Approximate values: calculated results with some random noise added.

If you need the segregation energy from bulk In<sub>0.25</sub>Ga<sub>0.75</sub>As for N in place of As at the interface of In0.25Ga0.75As on GaAs(001) (1.56×10¹⁴ per cm²), approximate DFT-HSE06 gives 0.0 eV.
For Cl in Ta at 900 K, the Gibbs energy of GB segregation expected from approximate DFT-r2SCAN is about -3.2 eV.
For Nb on Sn's site next to a vacancy of O in rutile SnO2 (P42/mnm), we find the approximate DFT-HSE06 pair binding energy (Fermi energy at the valence band edge, positive = bound) to be about -0.74 eV.
Approximate DFT-r2SCAN predicts the three-dimensional diffusion barrier (upper limit) for Ru migration by the interstitial mechanism in Al2O3 (C2/m, θ-phase, charge +1, unpaired electrons: 1) to be 2.44 eV.
